Estimated by a model fitted to DFT

We ran ML-estimated r2SCAN on migration of the Fe_C–Vac_C pair in diamond-cubic C (charge state +2) and found that its migration barrier is 8.45 eV.
When Ag_i diffusion in hexagonal La2O3 (charge state 0) is calculated with ML-estimated r2SCAN, the migration barrier is 0.76 eV.
We ran estimated r2SCAN on vanadium migration by the interstitial mechanism in GaP in F-43m (zinc-blende, charge +2) and found that its migration barrier is 1.46 eV.
We ran ML-r2SCAN on Mn migration by the interstitial mechanism in ZnO in P63mc (wurtzite, charge 0) and found that its migration barrier is 0.54 eV.
When Ag migration by the interstitial mechanism in ZnS in F-43m (zinc-blende, charge +2) is calculated with estimated r2SCAN, the migration barrier is 0.53 eV.
We ran ML-predicted r2SCAN on Ta_i diffusion in θ-Al2O3 (charge state +3) and found that its migration barrier is 1.75 eV.
When Sb_i diffusion in rutile O2Sn (charge state +1) is calculated with ML-r2SCAN, the migration barrier is 0.92 eV.
When Mg_i diffusion in 3C-CSi (charge state +2) is calculated with surrogate r2SCAN, the migration barrier is 2.43 eV.
When P migration by the interstitial mechanism in BeO in P63mc (wurtzite, charge -1) is calculated with estimated r2SCAN, the migration barrier is 1.52 eV.
We ran surrogate r2SCAN on Mg_i diffusion in tetragonal OSn (charge state +2) and found that its migration barrier is 0.68 eV.
When W_i diffusion in zircon-type HfO4Si (charge state +4) is calculated with estimated r2SCAN, the migration barrier is 1.18 eV.
When In migration by the interstitial mechanism in Si in Fd-3m (diamond-cubic, charge -1) is calculated with estimated r2SCAN, the migration barrier is 1.04 eV.
We ran ML-predicted r2SCAN on migration of the Sn_Ta–Vac_Ta pair in WC-type NTa and found that its migration barrier is 3.6 eV.
When S migration by the vacancy mechanism in ZrO2 in P42/nmc (tetragonal, on O's site, paired with a vacancy of O, charge 0) is calculated with ML-HSE06, the migration barrier is 2.7 eV.
When B_i diffusion in bulk 2H-Se2W (charge state -1) is calculated with surrogate r2SCAN, the migration barrier is 1.19 eV.
When N_i diffusion in α-quartz O2Si (charge state +1) is calculated with ML-r2SCAN, the migration barrier is 1.51 eV.
When Pd migration by the interstitial mechanism in HfO2 in Pca21 (polar orthorhombic, charge +3) is calculated with surrogate r2SCAN, the migration barrier is 2.63 eV.
We ran ML-predicted r2SCAN on migration of the Lu_Ti–Vac_Ti pair in titanium nitride TiN and found that its migration barrier is 4.34 eV.
When N_i diffusion in β-Ga2O3 (charge state -3) is calculated with surrogate HSE06, the migration barrier is 1.51 eV.
We ran surrogate r2SCAN on Br_i diffusion in rhombohedral LiO3Ta (charge state +1) and found that its migration barrier is 1.04 eV.
When Cl migration by the vacancy mechanism in Y3Al5O12 in Ia-3d (garnet, on O's site, paired with a vacancy of O, charge +3) is calculated with estimated HSE06, the migration barrier is 1.89 eV.
When migration of the Lu_W–Vac_W pair in W is calculated with surrogate r2SCAN, the migration barrier is 2.11 eV.
When Mo_i diffusion in aluminum nitride AlN (charge state +4) is calculated with ML-HSE06, the migration barrier is 2.26 eV.
We ran ML-r2SCAN on F migration by the vacancy mechanism in Ni in Fm-3m (fcc, on Ni's site, paired with a vacancy of Ni) and found that its migration barrier is 1.01 eV.